Machine-learning estimates, not calculations

Crystal, System, Method, Result
ZrO2, "substitutional C on the O sublattice diffusing with a O vacancy in charge state +2, tetragonal", ML-predicted r2SCAN, activation energy for migration 1.43 eV
InP, "interstitially diffusing Cr [+3], zinc-blende", surrogate r2SCAN, migration barrier 1.49 eV